Surrogate-model predictions

Au(001) deposited on NbC(001) by ML-estimated r2SCAN+rVV10 (remark: this method has passed no lab check, and failed one on pairs that react) => work of interfacial separation per unit area 2.04 J m⁻²